Machine-learning estimates, not calculations

[ML-HSE06] HfO2 (Pca21), Sn on Hf's site next to Ta on Hf's site: charge-conserving binding energy for Sn_Hf(-2) + Ta_Hf(+1) → Sn_Hf–Ta_Hf(-1) = 0.52 eV
[ML-estimated r2SCAN] SiC (F-43m), Fe on Si moving with a neighbouring V_Si in charge state 0, 3C: migration barrier = 4.95 eV